Task: estimate the ML-r2SCAN+rVV10 result for C₁₄H₁₄Cl₂AlN₂Se₂ (space group P1̄, triclinic).
Answer: C13 8 GPa

Q: What does ML-r2SCAN meta-GGA give for Nb₃Mo₄ (space group I4/mmm, tetragonal)?
A: The C13 is 143 GPa.

Q: What does ML-r2SCAN meta-GGA give for Zr₂Fe₉Te₄Pd₉ (space group C2/m, monoclinic)?
A: The C13 is 79 GPa.

Task: estimate the ML-r2SCAN meta-GGA result for NaSn2(PO4)3 (space group R-3c).
Answer: C13 85 GPa